Estimated by a model fitted to DFT

Task: estimate the ML-estimated r2SCAN+rVV10 result for a Tc (0001)/PdCu3 (100) stack.
Answer: work of separation 4 J/m2

Task: estimate the ML-estimated r2SCAN+rVV10 result for a MgCl2 (0001)/Ba3V2O8 (0001) stack.
Answer: work of separation 0.2 J/m2

Task: estimate the ML-estimated r2SCAN+rVV10 result for a bcc W (110)/Co2MnGe (111) stack.
Answer: work of separation 5.2 J/m2

Q: What does ML-estimated r2SCAN+rVV10 give for a Pr (0001)/Os (10-11) stack?
A: The work of separation is 4.1 J/m2.

Task: estimate the ML-estimated r2SCAN+rVV10 result for the CoAl (110)/andalusite-structured Al2SiO5 (001) interface (remark: this method failed a lab check: a work of adhesion's change between two substrates).
Answer: work of separation 1.1 J/m2

Task: estimate the ML-estimated r2SCAN+rVV10 result for a Be (0001)/Ba2ZnN2 (101) stack (remark: this method failed a lab check: work of separation).
Answer: work of separation 0.8 J/m2

Task: estimate the ML-estimated r2SCAN+rVV10 result for P63/mmc MoTe2(0001) on I41/amd TbVO4(100).
Answer: work of separation 0.4 J/m2

Q: What does ML-estimated r2SCAN+rVV10 give for an Yb (111)/CuScO2 (10-10) stack (remark: this method failed a lab check: work of separation)?
A: The work of separation is 1.3 J/m2.

Q: What does ML-estimated r2SCAN+rVV10 give for a Sn (110)/AuSn4 (001) stack?
A: The work of separation is 1 J/m2.

Task: estimate the ML-estimated r2SCAN+rVV10 result for a FeRh (110)/NiFe2O4 (100) [spinel (110)] stack (remark: this method failed a lab check: work of separation).
Answer: work of separation 2 J/m2

Task: estimate the ML-estimated r2SCAN+rVV10 result for a FePt (001)/Pd (111) stack.
Answer: work of separation 4.5 J/m2

Q: What does ML-estimated r2SCAN+rVV10 give for a Cu (100)/MoP (0001) stack?
A: The work of separation is 4 J/m2.

Task: estimate the ML-estimated r2SCAN+rVV10 result for a V8N (110)/Si3Ge (110) [diamond structure (100)] stack (remark: this method failed a lab check: work of separation).
Answer: work of separation 3.9 J/m2

Task: estimate the ML-estimated r2SCAN+rVV10 result for a KCl (110)/AlP (110) stack.
Answer: work of separation 0.4 J/m2

Q: What does ML-estimated r2SCAN+rVV10 give for the Ce (111)/SiC (10−10) (4H type) interface (remark: this method failed its lab check)?
A: The work of separation is 3.6 J/m2.

Q: What does ML-estimated r2SCAN+rVV10 give for Pm-3m TiIr3(111) on Fm-3m SrF2(111) (remark: this method failed a lab check: work of separation)?
A: The work of separation is 0.7 J/m2.

Q: What does ML-estimated r2SCAN+rVV10 give for a V6C5 (0001)/ZnGeO3 (0001) stack (remark: this method failed a lab check: work of separation)?
A: The work of separation is 1.3 J/m2.

Q: What does ML-estimated r2SCAN+rVV10 give for the CuZn (110)/GeO2 (100) (rutile type) interface (remark: this method failed a lab check: a work of adhesion's change between two substrates)?
A: The work of separation is 1.2 J/m2.

Task: estimate the ML-estimated r2SCAN+rVV10 result for the Pt3Sn (111)/B-type pentoxide-structured Ta2O5 (100) interface (remark: this method failed a lab check: a work of adhesion's change between two substrates).
Answer: work of separation 0.9 J/m2

Task: estimate the ML-estimated r2SCAN+rVV10 result for a SrSe (100)/NaBr (100) stack.
Answer: work of separation 0.2 J/m2

Task: estimate the ML-estimated r2SCAN+rVV10 result for P6/mmm ScB2(11-20) on I41/amd Sn(110).
Answer: work of separation 2.2 J/m2

Task: estimate the ML-estimated r2SCAN+rVV10 result for a Cu (111)/MoP2 (010) stack.
Answer: work of separation 2.1 J/m2

Q: What does ML-estimated r2SCAN+rVV10 give for Pm-3m NbRh3(100) on Fm-3m ZrC(100)?
A: The work of separation is 3.2 J/m2.

Task: estimate the ML-estimated r2SCAN+rVV10 result for Fm-3m GdSb(100) on Fm-3m LaSe(100).
Answer: work of separation 1.5 J/m2

Q: What does ML-estimated r2SCAN+rVV10 give for an YNi2 (110)/Mo5Si3 (110) stack?
A: The work of separation is 4.4 J/m2.

Task: estimate the ML-estimated r2SCAN+rVV10 result for a LiRhO2 (0001)/FeAs2 (001) stack.
Answer: work of separation 1.1 J/m2

Task: estimate the ML-estimated r2SCAN+rVV10 result for Im-3m W(100) on Pmn21 Cu3AsS4(110) (remark: this method failed a lab check: work of separation).
Answer: work of separation 3.4 J/m2

Task: estimate the ML-estimated r2SCAN+rVV10 result for a Hf3Te2 (001)/Fe4N (100) stack.
Answer: work of separation 2 J/m2

Q: What does ML-estimated r2SCAN+rVV10 give for a MoSi2 (001)/RbLaO2 (0001) stack (remark: this method failed a lab check: work of separation)?
A: The work of separation is 0.3 J/m2.

Task: estimate the ML-estimated r2SCAN+rVV10 result for a LaRh2 (110)/TaN (10-11) (P-62m) stack.
Answer: work of separation 3.1 J/m2

Q: What does ML-estimated r2SCAN+rVV10 give for P63/mmc Ti2InN(10-10) on Pm-3m SmRh(110)?
A: The work of separation is 2.1 J/m2.

Q: What does ML-estimated r2SCAN+rVV10 give for a Ti3AlC (110)/ThCl4 (001) stack (remark: this method failed a lab check: work of separation)?
A: The work of separation is 1.6 J/m2.